Values estimated by a neural network.

ML-r2SCAN run on Zr3Sn (space group I4/mmm, no. 139) finished: bulk modulus = 104 GPa
ML-r2SCAN+U run on Sr2CuTaO6 (space group I4/m, no. 87) finished: electron effective mass m* = 2.03 mₑ
ML-r2SCAN run on K12PdIr3F28 (space group Immm, no. 71) finished: rigidity modulus = 12.6 GPa
ML-r2SCAN run on Ti2NbCN2 (space group P-3m1, no. 164), neutral Ti monovacancy, Ti-rich regime finished: formation enthalpy = 3.41 eV
ML-r2SCAN run on Mg3Ag8HgSe8 (space group P1, no. 1) finished: electron effective mass m* = 0.149 mₑ
ML-r2SCAN run on Np3Te (space group P4_2/n, no. 86) finished: formation energy per atom = -0.49 eV atom⁻¹
ML-HSE06, on the structure from r2SCAN+U run on InV2O6 (space group Amm2, no. 38) finished: electronic contribution to the dielectric constant = 5.42
ML-HSE06 run on TlBrF4 (space group Immm, no. 71) finished: predicted E_g = 3.69 eV